Properties predicted by machine learning for possibly hypothetical materials (not simulated directly):

| Formula | Symmetry | Theory | Bare intraband plasma frequency ħω_p [eV] |
|---|---|---|---|
| tetragonal ZnPd$_{4}$La$_{2}$As$_{3}$ | P$\bar{4}$m2 | ML-DFT-r2SCAN | 3.65 |